Machine-learning estimates, not calculations

crystal & system & theory & result \\
\hline
α-quartz SiO2 & Cu_Si-C_i pair & surrogate HSE06 & association energy for Cu_Si(-2) + C_i(+1) → Cu_Si–C_i(-1) 4.6 eV \\
monoclinic ZrO2 & Co_i-Na_i complex & estimated HSE06 & binding energy (positive if they attract) (Fermi level at the conduction band's bottom) 0.32 eV \\
monoclinic HfO2 & B on the Hf site beside an Ag_Hf substitution & ML-HSE06 & binding energy evaluated at mid-gap 0.19 eV \\